Surrogate-model predictions

crystal, theory, remark, ideal work of separation (W_sep) [J m-2]
trigonal lanthanum oxyselenide (0001) with an orthorhombic Pt2Ge3 (001) overlayer, ML-predicted r2SCAN+rVV10, this method failed a lab check: work of separation, 1.12
Pm-3m SrHg(110) on Pbca ZnAs(010), ML-predicted r2SCAN+rVV10, this method failed a lab check: work of separation, 1.43
ilmenite-type calcium stannate (0001) with a cubic cadmium telluride (100) overlayer, ML-predicted r2SCAN+rVV10, -, 0.55
orthorhombic barium disilicate (100) with a fluorite-type nickel disilicide (111) overlayer, ML-predicted r2SCAN+rVV10, this method failed a lab check: work of separation, 0.29
Pm-3m PdCu3(111) on P6/mmm LaZn5(0001), ML-predicted r2SCAN+rVV10, -, 3.42
hexagonal molybdenum ditelluride (0001) with a hexagonal thulium (10-11) overlayer, ML-predicted r2SCAN+rVV10, this method failed a lab check: work of separation, 1.83
Fm-3m Ag(110) on P4/nmm NdSF(001), ML-predicted r2SCAN+rVV10, this method failed a lab check: work of separation, 0.96
trigonal praseodymium(III) oxide (01-11) with a cubic strontium fluoride (111) overlayer, ML-predicted r2SCAN+rVV10, -, 0.92
cubic lead telluride (111) with a hexagonal Zr5Si3 (10-11) overlayer, ML-predicted r2SCAN+rVV10, this method failed a lab check: work of separation, 2.07
Fd-3m Bi2Ir2O7(111) on R-3m Sr2NI(0001), ML-predicted r2SCAN+rVV10, this method failed a lab check: work of separation, 0.3
orthorhombic titanium monosilicide (110) with a cubic Ni3Ge (100) overlayer, ML-predicted r2SCAN+rVV10, -, 4.82
rhombohedral Bi4Te3 (10-14) with a rhombohedral RbTmO2 (0001) overlayer, ML-predicted r2SCAN+rVV10, -, 0.42
CrB-type tantalum monoboride (001) with an orthorhombic titanium digermanide (010) overlayer, ML-predicted r2SCAN+rVV10, -, 3.53
Fm-3m LaN(100) on Pm-3m RbMnF3(100), ML-predicted r2SCAN+rVV10, -, 1.47
silica (100) [I-42d] with a tetragonal tantalum dioxide (100) overlayer, ML-predicted r2SCAN+rVV10, this method failed a lab check: work of separation, 2.84
P63/mcm Nb5N6(0001) on P-31m SrSb2O6(11-20), ML-predicted r2SCAN+rVV10, this method failed a lab check: work of separation, 3.12
α-GaGeTe (0001) with a monoclinic niobium triselenide (10-1) overlayer, ML-predicted r2SCAN+rVV10, this method failed a lab check: work of separation, 0.23
tetragonal molybdenum dioxide (100) with a CsCl-type TmTl (110) overlayer, ML-predicted r2SCAN+rVV10, -, 2.38
MoSi2-type TaNi2 (001) with a cubic TmMg (100) overlayer, ML-predicted r2SCAN+rVV10, -, 3.74
orthorhombic ScAlN2 (100) [wurtzite (11-20)] with an orthorhombic cobalt monoboride (001) overlayer, ML-predicted r2SCAN+rVV10, this method failed a lab check: work of separation, 2.87
hexagonal lanthanum fluoride selenide (10-10) with a CsCl-type thorium monotelluride (110) overlayer, ML-predicted r2SCAN+rVV10, this method failed a lab check: work of separation, 1
tetragonal Ti4O5 (001) with a cubic tantalum carbide (100) overlayer, ML-predicted r2SCAN+rVV10, -, 2.37
fcc copper (100) with a CsCl-type TmTl (100) overlayer, ML-predicted r2SCAN+rVV10, -, 3
Fm-3m NaBr(100) on C2/m Gd3BiO3(100), ML-predicted r2SCAN+rVV10, -, 0.36
P63/m Nb3Te4(10-10) on Pnma GeSe(001), ML-predicted r2SCAN+rVV10, this method failed a lab check: work of separation, 0.89
orthorhombic aluminum tantalate (010) with a cubic lanthanum tristannide (110) overlayer, ML-predicted r2SCAN+rVV10, this method failed a lab check: work of separation, 0.97
hcp lutetium (0001) with a monoclinic Pt6Si5 (001) overlayer, ML-predicted r2SCAN+rVV10, -, 4.59
Cmcm InI(010) on Fm-3m PbSe(110), ML-predicted r2SCAN+rVV10, -, 0.44
cubic cobalt disilicide (111) with a tetragonal PdHg (110) overlayer, ML-predicted r2SCAN+rVV10, -, 2.24
I4/m Zr5Te4(100) on Pm-3m VRh3(110), ML-predicted r2SCAN+rVV10, -, 2.95
P31c Ge3N4(10-10) on Fm-3m KH(100), ML-predicted r2SCAN+rVV10, -, 1.63
cubic zirconium carbide (100) with an orthorhombic dinickel germanide (001) overlayer, ML-predicted r2SCAN+rVV10, -, 3.07